ML-r²SCAN with HSE06 band edges predicts that a Ti4P3/ZnO (0001) stack (remark: this method failed a lab check) has an electron barrier of -0.80 eV.

ML-r²SCAN with HSE06 band edges predicts that a Pd2B/AlGaN2 (10-10) stack (remark: this method failed a lab check) has an electron barrier of 1.73 eV.

ML-r²SCAN with HSE06 band edges predicts that a MgIn/3C-SiC (001) stack (remark: this method failed a lab check) has an electron barrier of 0.39 eV.

ML-r²SCAN with HSE06 band edges predicts that a HfGa2/AlSb (001) stack (remark: this method failed a lab check) has an electron barrier of 0.95 eV.

ML-r²SCAN with HSE06 band edges predicts that a TiAl/GaN (10-10) stack (remark: this method failed a lab check) has an electron barrier of 0.63 eV.

ML-r²SCAN with HSE06 band edges predicts that a TaCo2Ga/c-BN (001) stack (remark: this method failed a lab check) has an electron barrier of 2.97 eV.

ML-r²SCAN with HSE06 band edges gives a CoSi2/β-Ga2O3 (001) stack (remark: this method failed a lab check) an electron barrier of 0.45 eV.

ML-r²SCAN with HSE06 band edges predicts that YAg on ZnO(000-1) (remark: this method failed a lab check) has an electron barrier of -0.11 eV.

ML-r²SCAN with HSE06 band edges gives a VNi3/Si (001) stack (remark: this method failed a lab check) an electron barrier of 0.55 eV.

ML-r²SCAN with HSE06 band edges predicts that Os on α-Ga2O3(0001) (remark: this method failed a lab check) has an electron barrier of 1.31 eV.

ML-r²SCAN with HSE06 band edges gives a TiC/Ge (110) stack (remark: this method failed a lab check) an electron barrier of 0.46 eV.

ML-r²SCAN with HSE06 band edges predicts that PtGe2 on ZnTe(001) (remark: this method failed a lab check) has an electron barrier of 1.27 eV.

ML-r²SCAN with HSE06 band edges gives PtZn on InP(001) (remark: this method failed a lab check) an electron barrier of 0.35 eV.

ML-r²SCAN with HSE06 band edges predicts that a Hf4CuSi4/InAs (001) stack (remark: this method failed a lab check) has an electron barrier of -0.38 eV.

ML-r²SCAN with HSE06 band edges gives a LaPd3/GaN (10-10) stack (remark: this method failed a lab check) an electron barrier of 1.10 eV.

ML-r²SCAN with HSE06 band edges gives ZrZn2 on SiGe(001) (remark: this method failed a lab check) an electron barrier of 0.46 eV.

ML-r²SCAN with HSE06 band edges gives a Nb3Pt/Ge (110) stack (remark: this method failed a lab check) an electron barrier of 0.55 eV.

ML-r²SCAN with HSE06 band edges predicts that a ZrPt3/AlGaAs2 (110) stack (remark: this method failed a lab check) has an electron barrier of 0.86 eV.

ML-r²SCAN with HSE06 band edges predicts that a Ca5Si3/H-terminated diamond (001) stack (remark: this method failed a lab check) has an electron barrier of 3.62 eV.

ML-r²SCAN with HSE06 band edges predicts that a Sc2Pt/AlGaAs2 (001) stack (remark: this method failed a lab check) has an electron barrier of 0.60 eV.

ML-r²SCAN with HSE06 band edges gives La4Rh3 on ZnTe(001) (remark: this method failed a lab check) an electron barrier of 0.52 eV.

ML-r²SCAN with HSE06 band edges gives a Ru2Si/GaN (10-10) stack (remark: this method failed a lab check) an electron barrier of 1.07 eV.

ML-r²SCAN with HSE06 band edges gives an Er/β-Ga2O3 (-201) stack (remark: this method failed a lab check; 4f levels left out) an electron barrier of -0.15 eV.

ML-r²SCAN with HSE06 band edges predicts that RuB2 on AlGaN2(10-10) (remark: this method failed a lab check) has an electron barrier of 1.44 eV.

ML-r²SCAN with HSE06 band edges gives an AgZn/AlN (10-10) stack (remark: this method failed a lab check) an electron barrier of 2.88 eV.

ML-r²SCAN with HSE06 band edges gives a Sn4As3/GaP (110) stack (remark: this method failed a lab check) an electron barrier of 1.31 eV.

ML-r²SCAN with HSE06 band edges gives a Nb3Au2/ZnO (0001) stack (remark: this method failed a lab check) an electron barrier of -0.69 eV.

ML-r²SCAN with HSE06 band edges gives a HfMo2/GaP (001) stack (remark: this method failed a lab check) an electron barrier of 1.02 eV.

ML-r²SCAN with HSE06 band edges predicts that a MoPt2Si3/Ge (111) stack (remark: this method failed a lab check) has an electron barrier of 0.69 eV.

ML-r²SCAN with HSE06 band edges predicts that a ZrPt3/F-terminated diamond (111) stack (remark: this method failed a lab check) has an electron barrier of 0.79 eV.

ML-r²SCAN with HSE06 band edges gives a Nb3Ge/BAs (001) stack (remark: this method failed a lab check) an electron barrier of 1.19 eV.

ML-r²SCAN with HSE06 band edges gives PtSn4 on AlGaN2(10-10) (remark: this method failed a lab check) an electron barrier of 1.94 eV.